Approximate values: calculated results with some random noise added.

The approximate r²SCAN E$_{seg}$ (from bulk Si) for a substitutional Pb impurity (Ge or Si site) at the Si$_{0.75}$Ge$_{0.25}$-on-Si(001) interface (areal density 0.84 × 10¹⁴ cm⁻²) (remark: the alloy is an ordered stand-in) is about 0.0 eV.
[approximate HSE] The E$_{seg}$ (from bulk Si) for Sb substituting for Ge or Si at the Ge/Si(110) heterointerface (areal density 1.59 × 10¹⁴ cm⁻²) is 0.0 eV.
For In substituting for Ge or Si at the Ge/Si(110) heterointerface (areal density 1.59 × 10¹⁴ cm⁻²), we find the approximate r²SCAN E$_{seg}$ (from bulk Si) to be -0.42 eV.
Question: For Pb in place of Ge or Si at the interface of Ge on Si(001) (1.69×10¹⁴ per cm²), what is the E$_{seg}$ (from bulk Si) in approximate HSE? Answer: -0.06 eV.
We consider Zn_Ge at the GaAs/Ge(001) heterointerface (areal density 0.78 × 10¹⁴ cm⁻²), for which the approximate r²SCAN E$_{seg}$ (from bulk Ge) is about -0.7 eV.
For Sn substituting for Ge or Si at the Ge/Si(111) heterointerface (areal density 1.95 × 10¹⁴ cm⁻²), approximate r²SCAN gives the E$_{seg}$ (from bulk Si) as about -0.08 eV.
Our approximate r²SCAN estimate of the E$_{seg}$ (relative to bulk Si$_{0.75}$Ge$_{0.25}$) for substitutional Tl on Ge or Si sites at the Si/Si$_{0.75}$Ge$_{0.25}$(001) heterointerface (areal density 0.83 × 10¹⁴ cm⁻²) (remark: the alloy is an ordered stand-in) is about 0.0 eV.
Approximate HSE puts the E$_{seg}$ (relative to bulk GaN) for In$_{0.25}$Ga$_{0.75}$N on (0001) GaN with S substitution for N at the interface (areal density 2.85 × 10¹⁴ cm⁻²) at -0.46 eV.
The E$_{seg}$ (from bulk Si) obtained with approximate r²SCAN for interstitial copper at the interface of Si$_{0.5}$Ge$_{0.5}$ grown on (111)-oriented silicon (areal density 0.65 × 10¹⁴ cm⁻²) (remark: another sort of site lies lower; the alloy is an ordered stand-in) is about 0.07 eV.
The approximate r²SCAN functional places the E$_{seg}$ (relative to bulk GaSb) for Mg in place of Ga at the interface of InAs on GaSb(001) (1.33×10¹⁴ per cm²) at about -0.08 eV.
For silicon sitting on aluminum or gallium sites where the Al$_{0.5}$Ga$_{0.5}$As layer meets the underlying GaAs(001) (areal density 1.56 × 10¹⁴ cm⁻²), we find the approximate HSE E$_{seg}$ (relative to bulk Al$_{0.5}$Ga$_{0.5}$As) to be 0.05 eV.
The E$_{seg}$ (from bulk Si) that approximate HSE assigns to Be in place of Ge or Si at the interface of Ge on Si(110) (1.59×10¹⁴ per cm²) is -1.18 eV.
With exchange and correlation described by approximate r²SCAN, the E$_{seg}$ (relative to bulk In$_{0.25}$Ga$_{0.75}$N) for zinc sitting on gallium or indium sites where the In$_{0.25}$Ga$_{0.75}$N layer meets the underlying GaN(0001) (areal density 2.85 × 10¹⁴ cm⁻²) is about -0.03 eV.
For a system consisting of Sc in place of Al or Ga at the interface of Al0.25Ga0.75As on GaAs(001) (0.78×10¹⁴ per cm²), the approximate r²SCAN E$_{seg}$ (relative to bulk Al$_{0.25}$Ga$_{0.75}$As) is about 0.04 eV.
